# Neural-network predictions for materials that may not exist

Ba2Fe7O18 (space group P-1)
functional: ML-PBEsol+U
optical permittivity ε$_{opt}$: 10.9

As$_{2}$Se$_{3}$(010) on InGaZnO$_{4}$(11$\bar{2}$0)
functional: ML-r2SCAN+rVV10
remark: this method failed a lab check
work of separation: 0.47 J m-2

rhombohedral ScZrS$_{2}$ (space group R3m)
functional: ML-r²SCAN
predicted E$_{g}$: 0.00 eV

tetragonal Sn (space group I4$_{1}$/amd), Ag at infinite dilution
functional: ML-r²SCAN
solution energy relative to the elemental solute: 0.42 eV

tetragonal CaAl$_{2}$Te$_{4}$ (space group P4/nbm)
functional: ML-r2SCAN and r2SCAN+rVV10
optical permittivity ε$_{opt}$: 7.20

ZrSiS/monolayer Bi$_{2}$Se$_{3}$ junction
functional: ML-r2SCAN+rVV10
work of separation without relaxation: 0.30 J m-2

crystalline IrTa on a-Al$_{2}$O$_{3}$
functional: ML-r²SCAN
remark: a learned potential made the glass
ideal work of separation with unrelaxed surfaces: 3.35 J m-2

HfZr3Re6Zn2 (space group P3m1), (10-13) surface
functional: ML-r²SCAN
surface energy γ: 2.63 J m-2

CoSi$_{2}$(111)/monolayer PbI$_{2}$ junction
functional: ML-r2SCAN+rVV10 with HSE06 band edges
remark: this method failed a lab check
barrier height Φ$_{Bn}$: 0.74 eV

bilayer LiInBr4O12
functional: ML-r2SCAN+rVV10
remark: this method failed a lab check
work of separation: 0.510 J m-2

tetragonal Al$_{2}$CS (space group I$\bar{4}$2d), Mg substituting for Al
functional: an ML model of the study of a defect (r2SCAN, against HSE06's band edges, with one trapped carrier's self-interaction removed)
remark: further charges may be stable
energy of formation of the defect with the Fermi energy at the gap centre, in the growth limit that favours it: 2.57 eV

Cu$_{3}$Au(111) in contact with SrO(110) (rock salt structure)
functional: ML-r2SCAN+rVV10 with HSE06 band edges
barrier height Φ$_{Bn}$: 1.96 eV